Learned estimates of DFT results for materials that may not exist

## film of TaSi₂ on N-terminated diamond(001)
ML-r²SCAN with HSE06 band edges results
remark: this method failed a lab check
φ_Bn: 3.1 eV

## film of AuSn on AlN(000-1)
ML-r²SCAN with HSE06 band edges results
remark: this method failed a lab check
φ_Bn: 3.0 eV

## film of TaCr₂ on β-Ga₂O₃(001)
ML-r²SCAN with HSE06 band edges results
remark: this method failed a lab check
φ_Bn: 0.1 eV

## film of ZrCr₂ on SiGe(001)
ML-r²SCAN with HSE06 band edges results
remark: this method failed a lab check
φ_Bn: 0.5 eV